Estimated by a model fitted to DFT

interface between RuAl(110) and TeO2(101) by ML-predicted r2SCAN+rVV10 (remark: this method failed a lab check: a work of adhesion's change between two substrates) -> interfacial work of separation 1.3 J/m^2
LaCu2(0001) [P6/mmm] grown on NdHg(110) [Pm-3m] by ML-predicted r2SCAN+rVV10 -> interfacial work of separation 2.2 J/m^2
Pt2Si(112) [I4/mmm] grown on CoAl(110) [Pm-3m] by ML-predicted r2SCAN+rVV10 -> interfacial work of separation 4.2 J/m^2
interface between V(110) and N-ended Ta2N(11−21) by ML-predicted r2SCAN+rVV10 (remark: this method has passed no lab check, and failed one on pairs that react) -> interfacial work of separation 4.5 J/m^2
Fd-3m HfW2(111) on P63mc GaN(10-10) by ML-predicted r2SCAN+rVV10 (remark: this method failed a lab check: work of separation) -> interfacial work of separation 3.6 J/m^2
MoB(001) [I4_1/amd] grown on AlO2H(100) [Pnma] by ML-predicted r2SCAN+rVV10 (remark: this method failed a lab check: work of separation) -> interfacial work of separation 0.4 J/m^2
YB12(110) [Fm-3m] grown on Nb2O5(100) [C2/c] by ML-predicted r2SCAN+rVV10 (remark: this method failed a lab check: work of separation) -> interfacial work of separation 2.1 J/m^2
Mn2Au(001) [I4/mmm] grown on Ba2PCl(10-14) [R-3m] by ML-predicted r2SCAN+rVV10 (remark: this method failed a lab check: work of separation) -> interfacial work of separation 1.2 J/m^2
Ni3Se2(01-12) [R32] grown on Ir3Ge7(110) [Im-3m] by ML-predicted r2SCAN+rVV10 -> interfacial work of separation 1.9 J/m^2
Pm-3n Nb3Au(100) on Fm-3m LaMg3(100) by ML-predicted r2SCAN+rVV10 -> interfacial work of separation 2.9 J/m^2
MgAu(111) [Pm-3m] grown on Pt2Si(101) [I4/mmm] by ML-predicted r2SCAN+rVV10 -> interfacial work of separation 2.3 J/m^2
interface between Os(0001) and Bi2O3(−101) by ML-predicted r2SCAN+rVV10 (remark: this method failed a lab check: a work of adhesion's change between two substrates) -> interfacial work of separation 1.6 J/m^2
I4/m Ti5Te4(110) on I4/mmm In(101) by ML-predicted r2SCAN+rVV10 -> interfacial work of separation 0.7 J/m^2
V3S(110) [I-42m] grown on Co2AlSi2(11-20) [P-3m1] by ML-predicted r2SCAN+rVV10 -> interfacial work of separation 3.1 J/m^2
Ag(001) on NbO(110) (niobium monoxide structure) by ML-predicted r2SCAN+rVV10 (remark: this method has passed no lab check, and failed one on pairs that react) -> interfacial work of separation 2 J/m^2
Pb(100) [Fm-3m] grown on Sr2NBr(10-14) [R-3m] by ML-predicted r2SCAN+rVV10 (remark: this method failed a lab check: work of separation) -> interfacial work of separation 0.7 J/m^2